According to ML-r2SCAN, Ho$_2$MgHg$_2$B$_6$Ir in Pm, #6 has an interband ε$_2$ at 0.5 eV of 33.4. At the ML-r2SCAN level, Sr$_3$Cu$_3$In$_2$ in Cmcm, #63 shows an interband ε$_2$ at 0.5 eV of 72. At the ML-r2SCAN level, Sr$_2$Pd$_4$Si$_3$Cd in P$\bar{4}$m2, #115 shows an interband ε$_2$ at 0.5 eV of 77. According to ML-r2SCAN, Pt$_2$Pd$_2$SbP in P$\bar{6}$m2, #187 has an interband ε$_2$ at 0.5 eV of 58.